Estimated by a model fitted to DFT

- Co(0001) on a C40-type TaSi2(11−21) substrate: ML-r2SCAN+rVV10 (remark: this method has passed no lab check, and failed one on pairs that react) ideal work of separation 4.22 J/m^2
- La(001) on SnO(001) (litharge structure): ML-r2SCAN+rVV10 (remark: this method failed a lab check: a work of adhesion's change between two substrates) ideal work of separation 0.93 J/m^2